Formula	Symmetry	Functional	Fröhlich polaron coupling constant for holes
Zr2CN4	P-3m1	ML-r²SCAN	2.03